Estimates, from a fitted model

R32 NaGa3Se5; ML-estimated lattice constant a; 6.166 Å
Room-temperature ML-estimated a lattice parameter of rubidium terbium oxide (RbTbO2) (R-3m): 0.3405 nm
The ML-estimated in-plane lattice constant of Ag3TeH (Pm-3m) lies near 4.559 Å.
At room temperature, I4/mmm SbMo8 has an ML-estimated a-axis lattice constant of 8.92 angstroms.
Reminder to self: ML-estimated lattice constant a of intermetallic Al0.74NiCu0.26 (Pm-3m) = 3.237 Å.
In the case of LiAlCdF6 (space group P-31c), the room-temperature ML-estimated lattice constant is 4.340 Å.
<!-- lutetium zinc phosphide (LuZnP) (P213) ML-estimated lattice constant a: 2.993 Å -->
It is known that MgMn3H6O10 [R-3] has an ML-estimated a-axis lattice constant of 5.228 Å.